Estimates, from a fitted model

# ML-estimated enthalpy of formation [eV/atom]; ML-estimated mean atomic volume [Å³ per atom]; ML-estimated thermal conductivity [W/m·K]; ML-estimated isotropic shear modulus [GPa]; ML-estimated bulk modulus [GPa]
Co1 Cu3 F12 Li3 is -2.4 10.71 1.98 30.8 58
Sn2F5 is -2.4 16.56 1.07 13.4 24
As1 F18 Fe3 Li4 is -2.7 12.01 2.33 23.1 40
O12 Pb3 Sb1 V3 is -2.0 14.22 1.16 28.8 57
Hg2 P6 is -0.02 21.0 2.93 25.2 48
In1 S6 Tb3 is -1.9 22.1 1.21 34.3 80
Pm2 Se3 is -2.1 25.4 1.39 34.1 76
K3 Sb11 is -0.21 35.2 1.27 10.1 19
Cl1 Pr1 Te1 is -2.1 27.5 1.33 29.2 60
K2 O5 is -0.8 17.35 1.31 8.6 20
Ca1 Pt3 is -0.68 16.85 34.4 71 170
Cd1 O16 Ti3 Y6 is -3.6 13.28 2.86 68 150
Sr9Cd38 is -0.23 25.5 29.8 20.2 42
Bi2 Br13 Cs3 Hf1 is -1.4 37.5 0.242 5.8 11
Cl2 Co3 O6 Te2 [P-1, no. 2] is -1.2 15.85 1.91 24.3 44
Cl4 O16 Pb1 is -0.19 14.41 1.50 9.2 17
Li2 O5 W2 is -2.2 10.17 5.7 76 140
Cl24 K4 Pd3 Te2 is -1.0 27.2 0.84 6.1 13
H5 Sb1 is 0.27 15.26 3.47 4.30 5.2
DyTl3Cl6 is -1.7 30.6 0.408 7.7 19
Co1 S3 Ti1 is -1.1 16.95 2.77 36.7 64
Na2TeCl6 is -1.3 27.2 0.69 7.2 16
Ce1 S3 Sr1 is -2.3 25.9 1.62 27.1 57
Ag1 Ga1 Se4 Tl2 is -0.41 26.3 0.414 13.9 30